Neural-network predictions for real and hypothetical materials (not first-principles results)

crystal  space group  system  theory  remark  result
amorphous Ni83Zr17 oxynitride with 25% N  -  -  ML-r²SCAN with HSE06's shift  a learned potential made the glass; this method failed a lab check  estimated optical gap E<sub>opt</sub> from Tauc extrapolation 3.26 eV
thallium tetrachloroaluminate (TlAlCl<sub>4</sub>)  Pnna, orthorhombic  -  ML-r²SCAN+U+rVV10  -  CBM effective mass 1.19 m_e
Y3Ti7Al2N7  I4mm  -  ML-DFT-LDA  -  incompressibility 179 GPa
Zn in Ir at 650 K  -  -  ML-r²SCAN  -  grain boundary segregation free energy -0.31 eV
SrAg<sub>2</sub>F<sub>4</sub>  C2/m, monoclinic  -  ML-HSE  -  ion-clamped dielectric constant 2.55
Cd<sub>14</sub>TiSe<sub>16</sub>  P-42<sub>1</sub>m, tetragonal  (100) face, from the bulk band edges  ML-r²SCAN  -  IP 5.97 eV
zirconium (Zr)  P6/mmm, hexagonal  single selenium impurity atom  ML-r²SCAN  -  E<sub>sol</sub> relative to the pure solute element -1.29 eV
Sr<sub>2</sub>Ni<sub>2</sub>Al  Immm, orthorhombic  -  ML-r²SCAN  -  ω<sub>p</sub> 3.84 eV
CuSc(NO)(CN)<sub>5</sub>  I4mm, tetragonal  -  ML-r²SCAN  -  hole effective mass 5.4 m_e
TiC(100) contact to monolayer Bi<sub>2</sub>Te<sub>3</sub>  -  -  ML-r²SCAN+rVV10  -  unrelaxed W<sub>sep</sub> 0.43 J m⁻²
scandium in palladium at 550 K  -  -  ML-r²SCAN  -  grain boundary segregation free energy -0.08 eV
crystalline ZrTi on top of Al<sub>2</sub>O<sub>3</sub>, with 7 interfacial O atoms per nm²  -  -  ML-r²SCAN  a learned potential made the glass  rigid work of separation 2.42 J m⁻²